Cr₂InPdCl₆F₅ in Fm3̄m
functional: ML-r2SCAN+U
effective mass of electrons: 1.81 m_0

NaCaYCrO₆ in F4̄3m
functional: ML-r2SCAN
effective mass of electrons: 1.13 m_0

BaZr₂O₅ in C2/m
functional: ML-r2SCAN
effective mass of electrons: 0.95 m_0

K₂NaZn₂CoF₉ in P3
functional: ML-r2SCAN+U
effective mass of electrons: 3.1 m_0

Rb₂TcCl₆ (rubidium hexachlorotechnetate(IV)) in Fm3̄m
functional: ML-r2SCAN+rVV10
effective mass of electrons: 2.34 m_0

GdTiGa₃MoO₁₀ in P1̄
functional: ML-r2SCAN
effective mass of electrons: 6.4 m_0

Ga3SiAg3SO10 in R-3m
functional: ML-r2SCAN
effective mass of electrons: 0.42 m_0

Al₃CdGa₃SiAs₈ in P2₁3
functional: ML-r2SCAN
effective mass of electrons: 0.153 m_0